Estimated by a model fitted to DFT

When strontium stannate (001) grown on barium zinc fluoride (010) is calculated with estimated r2SCAN+rVV10, the interface separation energy is 1 J/m2.
We ran estimated r2SCAN+rVV10 on tantalum nitride (11-20) (P-6m2) grown on Co₂MnSi(111) and found that its interface separation energy is 3.8 J/m2.
When La(001) on Ni2Si(210) (Co2Si structure) is calculated with estimated r2SCAN+rVV10 (remark: this method has passed no lab check, and failed one on pairs that react), the work of interfacial separation per unit area is 2.9 J/m2.
When LaNi₂(111) grown on ErMg(100) is calculated with estimated r2SCAN+rVV10, the interface separation energy is 2.4 J/m2.